Properties predicted by machine learning for known or invented materials (not calculations).

[ML-DFT (r2SCAN)] distrontium divanadate [P1̄]: ε_inf = 3.5
[ML-hybrid DFT (HSE06)] CaPt₂S₄ [P2₁/m]: ε_inf = 8.0
[ML-hybrid DFT (HSE06)] Mg₂Bi₂O₇ [Imma]: ε_inf = 4.5
[ML-hybrid DFT (HSE06)] Ra₃Ga₂F₁₂ [Pnnm]: ε_inf = 2.3
[ML-hybrid DFT (HSE06)] Na₃AlMo₂O₆(AsO₄)₂ [C2]: ε_inf = 3.1
[ML-hybrid DFT (HSE06)] RaPd(SeO3)2 [C2/c]: ε_inf = 3.3
[ML-PBE0] CsSc₂AsO₆ [R3̄]: ε_inf = 3.0
[ML-DFT (r2SCAN)] InSiTaO6 [P42nm]: r2SCAN high-frequency relative permittivity = 4.4
[ML-hybrid DFT (HSE06)] Bi₂Zn₂O₅ [C2/c]: ε_inf = 4.7
[ML-DFT (r2SCAN)] SrLi₂SiSe₂S₂ [C2]: ε_inf = 4.6
[ML-DFT (r2SCAN)] CuMg₁₄ZnO₁₆ [Pmmm]: r2SCAN high-frequency relative permittivity = 3.5
[ML-DFT (r2SCAN)] NH4In4CoS4 [P-1]: r2SCAN high-frequency relative permittivity = 7.0
[ML-hybrid DFT (HSE06)] C₅H₅N₂NaO₄ [P1̄]: ε_inf = 2.7
[ML-DFT (r2SCAN)] Y₃As₂PO₁₂ [Pca2₁]: r2SCAN high-frequency relative permittivity = 3.3
[ML-DFT (r2SCAN)] CeTi7Pb4Br4O18 [Cc]: ε_inf = 6.0
[ML-hybrid DFT (HSE06)] Na₃Fe₂S₄ [Pnma]: ε_inf = 4.8
[ML-HSE06, on the structure from r²SCAN+U] MgBaGe2S6 [R3]: ε_inf = 5.0
[ML-hybrid DFT (HSE06)] Na₂Pd₃O₄ [Immm]: ε_inf = 5.9
[ML-hybrid DFT (HSE06)] AuSbS₃ [Pnma]: ε_inf = 10
[ML-DFT (r2SCAN)] Ba₄Cu₂O₇ [P2₁/c]: ε_inf = 6.4
[ML-hybrid DFT (HSE06)] BaAl₄O₇ [Pmn2₁]: ε_inf = 2.7
[ML-DFT (r2SCAN)] BeGeN₂ [Pmc2₁]: r2SCAN high-frequency relative permittivity = 4.8
[ML-hybrid DFT (HSE06)] CuCrZrS4 [Cm]: ε_inf = 9
[ML-hybrid DFT (HSE06)] Li₁₈AgTa₁₇O₃₆ [Amm2]: ε_inf = 6.5